formula	symmetry	functional	absorptive part of the interband relative permittivity at 2 eV
SrPtIn4	Cmcm	ML-DFT (r2SCAN)	19
ScAuZn	P-6m2	ML-DFT (r2SCAN)	13